Compound; Space group; Functional; Result
PSbSe₃(011) slab; P2₁/c; ML-r2SCAN+rVV10; mean in-plane tensile surface stress 0.12 N/m
Mn₄In₃Au₉; F-43m; ML-r2SCAN; bulk modulus (K) 108 GPa